Learned estimates of DFT results

Compound & Symmetry & Theory & Cohesive energy including spin-orbit coupling [eV per atom] \\
\hline
tetragonal Ag$_{4}$InSbI$_{12}$ & P4/mmm & ML-r2SCAN+rVV10 & 2.11 \\
tetragonal Th$_{2}$PdPt$_{3}$Ga$_{4}$ & P$\bar{4}$m2 & ML-r²SCAN & 5.17 \\
tetragonal ordered Hf$_{0.5}$Ti$_{0.5}$Pd$_{3}$ & P4/mmm & ML-r²SCAN & 5.22 \\
orthorhombic La$_{3}$ScSe$_{6}$ & Cmc2$_{1}$ & ML-r2SCAN+rVV10 & 5.37 \\
cubic ordered K$_{0.75}$Na$_{2.25}$Bi & Pn$\bar{3}$ & ML-r2SCAN+rVV10 & 1.80 \\
tetragonal Y$_{2}$IrPd$_{3}$Ge$_{4}$ & P4mm & ML-r²SCAN & 5.05 \\
hexagonal Rb$_{2}$CaMg$_{7}$Sc$_{2}$Ge$_{6}$ & P$\bar{6}$m2 & ML-r²SCAN & 3.00 \\
cubic Pd$_{2}$NiAl & Fm$\bar{3}$m & ML-r²SCAN & 4.64 \\
orthorhombic RhGaSn$_{2}$ & Cmcm & ML-r²SCAN & 3.78 \\
tetragonal Ca$_{2}$MgCu$_{4}$Si$_{3}$ & P$\bar{4}$m2 & ML-r²SCAN & 3.84 \\
Ba4Ge6Sb3Au11 & P4/mmm & ML-r²SCAN & 3.70 \\
tetragonal Rb$_{2}$MgGeSe$_{4}$ & I$\bar{4}$2m & ML-r2SCAN+rVV10 & 3.36 \\
monoclinic Ca$_{6}$Cu$_{2}$Sn$_{7}$ & C2/m & ML-r²SCAN & 3.39 \\
orthorhombic Ti$_{2}$Zn$_{8}$Pt$_{7}$ & Pmmn & ML-r²SCAN & 3.96 \\
orthorhombic Nb$_{5}$Ti$_{5}$Si$_{6}$ & Amm2 & ML-r²SCAN & 5.94 \\
As6Au5GaMg4Zr & No. 65 & ML-r²SCAN & 3.39 \\
MnBiS2Cl & C2/m & ML-r2SCAN+rVV10 & 3.44 \\
rhombohedral Ca$_{2}$CSn & R3m & ML-r²SCAN & 4.08 \\
orthorhombic Sr$_{2}$Co$_{3}$Bi$_{3}$B$_{2}$S$_{20}$ & Immm & ML-r²SCAN & 3.70 \\
tetragonal ordered Ba$_{0.5}$Sr$_{1.5}$Al$_{0.25}$Ga$_{0.75}$Ag$_{4}$Bi$_{3}$ & P$\bar{4}$m2 & ML-r2SCAN+rVV10 & 3.01 \\
rhombohedral Mg$_{4}$Sc$_{2}$Zn & R$\bar{3}$m & ML-r²SCAN & 2.41 \\
cubic Fr$_{6}$RuPt$_{2}$Br$_{18}$ & Fm$\bar{3}$m & ML-r2SCAN+rVV10 & 2.94 \\
cubic KSrF$_{3}$ & Im$\bar{3}$ & ML-r2SCAN+rVV10 & 4.81 \\
Mn4AlP & P4/mmm & ML-r²SCAN & 3.63 \\